ML-r²SCAN+rVV10 with HSE06 band edges gives Os(0001) on PbF2(110) (fluorite structure) an n-SBH of 2.54 eV.
ML-r²SCAN+rVV10 with HSE06 band edges gives a film of Pd(111) on NaTaO3(010) (orthorhombic perovskite type) an n-SBH of 1.05 eV.
ML-r²SCAN+rVV10 with HSE06 band edges gives a film of Pd(111) on LiAlO2(100) (γ-LiAlO2 type) an n-SBH of 2.93 eV.
ML-r²SCAN+rVV10 with HSE06 band edges gives a film of TiAl(101) on LaPO4(010) (monazite type) an n-SBH of 2.77 eV.
ML-r²SCAN+rVV10 with HSE06 band edges gives a film of Cu(111) on BaSO4(100) (baryte type) an n-SBH of 3.33 eV.
ML-r²SCAN+rVV10 with HSE06 band edges predicts that a film of CuZn(110) on Zr-ended SrZrO3(101) (orthorhombic perovskite type) has an n-SBH of 2.10 eV.
ML-r²SCAN+rVV10 with HSE06 band edges gives Ag(111) on NaTaO3(010) (orthorhombic perovskite structure) an n-SBH of 0.78 eV.
ML-r²SCAN+rVV10 with HSE06 band edges gives a film of Pt3Sn(111) on LiGaO2(100) (β-NaFeO2 type) an n-SBH of 2.27 eV.
ML-r²SCAN+rVV10 with HSE06 band edges gives a film of Cu3Au(111) on LiAlO2(100) (γ-LiAlO2 type) an n-SBH of 2.71 eV.
ML-r²SCAN+rVV10 with HSE06 band edges gives a film of NiAl(110) on TiO2-ended BaTiO3(001) (cubic perovskite type) an n-SBH of -0.04 eV.
ML-r²SCAN+rVV10 with HSE06 band edges predicts that a film of Zn(0001) on HfGeO4(001) (scheelite type) has an n-SBH of 1.32 eV.
ML-r²SCAN+rVV10 with HSE06 band edges predicts that a film of Cd(0001) on Sr2TiO4(001) (K2NiF4 type) has an n-SBH of 0.87 eV.
ML-r²SCAN+rVV10 with HSE06 band edges gives a film of Co(0001) on C(111) (diamond structure) an n-SBH of 3.94 eV.
ML-r²SCAN+rVV10 with HSE06 band edges predicts that a film of Zn(0001) on SrF2(110) (fluorite type) has an n-SBH of 3.69 eV.
ML-r²SCAN+rVV10 with HSE06 band edges gives a film of Cr(110) on CuAlO2(01−12) (delafossite type) an n-SBH of 1.71 eV.
ML-r²SCAN+rVV10 with HSE06 band edges predicts that Tl(0001) on LiCl(110) (rock salt structure) has an n-SBH of 3.47 eV.